Estimates, from a fitted model

For each compound: ML-estimated unit-cell parameter a [ångströms]; ML-estimated volume per atom V₀ [Å³]
hexagonal Hf₀.₃Zr₀.₇Se₀.₉ (P-6m2): 3.719 19.80
tetragonal CuBi₀.₉₇Pb₀.₀₃WO (P4/nmm): 4.015 16.82
cubic HoNBi (F-43m): 4.101 21.7
cubic TmInPt₂ (Fm-3m): 5.852 19.10
hexagonal Ni₆Si₂C (P-62m): 6.086 10.37
GeH6CBr3N (Pm-3m): 7.36 15.97
rhombohedral Cs₄MgAs₂ (R-3m): 6.47 44.5
Li1.36Ni0.711Co0.079N (P6/mmm): 4.688 11.02
cubic GeInNi₂ (Fm-3m): 6.096 13.74
cubic NbTl₃Te₄ (I-43m): 8.49 34.1
cubic Fe₂NbIn (Fm-3m): 6.046 14.52
YNi3Mn4Te12 (Im-3): 8.22 24.3
FeI3 (P63/mcm): 6.81 35.7
tetragonal Sm₂Ni₄Sn₅ (I4mm): 4.790 19.92
hexagonal Ca₃Al₁₂Ir₄ (P6₃/mmc): 8.58 17.07
RbS2 (I-42d): 9.65 30.3